Estimated by a model fitted to DFT

Yb(111) grown on GaP(110) | estimated r2SCAN+rVV10 (remark: this method failed a lab check: work of separation) | work of separation: 1.69 J/m²
Al(111) grown on Sb2TeSe2(0001) | estimated r2SCAN+rVV10 (remark: this method failed a lab check: work of separation) | work of separation: 0.45 J/m²
Ag(100) grown on Ca2PI(0001) | estimated r2SCAN+rVV10 (remark: this method failed a lab check: work of separation) | work of separation: 0.35 J/m²
TiSi(210) grown on Bi2MgO6(100) | estimated r2SCAN+rVV10 (remark: this method failed a lab check: work of separation) | work of separation: 4.45 J/m²
trigonal GeO2(10-10) grown on KHgF3(110) | estimated r2SCAN+rVV10 | work of separation: 1.71 J/m²
K(110)/NaF(001) (rock salt type) | estimated r2SCAN+rVV10 (remark: this method failed a lab check: a work of adhesion's change between two substrates) | work of separation: 0.21 J/m²
Mg(0001)/HfSi2(101) (C49 type) | estimated r2SCAN+rVV10 (remark: this method has passed no lab check, and failed one on pairs that react) | work of separation: 1.79 J/m²
Pd(001)/Ti-terminated Ti2GaC(0001) (211 MAX type) | estimated r2SCAN+rVV10 (remark: this method has passed no lab check, and failed one on pairs that react) | work of separation: 5.74 J/m²
Fm-3m HgPo(110) on Ibam Ti6Ge5(010) | estimated r2SCAN+rVV10 | work of separation: 1.94 J/m²
Nb5Si3(100) grown on LaTe(100) | estimated r2SCAN+rVV10 | work of separation: 2.06 J/m²
TmAu(111) grown on HfSe2(0001) | estimated r2SCAN+rVV10 (remark: this method failed a lab check: work of separation) | work of separation: 1.39 J/m²
Be(10-11) grown on ThNi2(10-11) | estimated r2SCAN+rVV10 | work of separation: 3.2 J/m²
ScNi2(111) grown on PdHg(111) | estimated r2SCAN+rVV10 | work of separation: 3.37 J/m²
Ag(100) grown on Hf3Si2(100) | estimated r2SCAN+rVV10 | work of separation: 2.59 J/m²
NdSb(100) grown on LaBr3(11-20) | estimated r2SCAN+rVV10 (remark: this method failed a lab check: work of separation) | work of separation: 0.39 J/m²
MgPd(100) grown on PtAl(100) | estimated r2SCAN+rVV10 | work of separation: 2.86 J/m²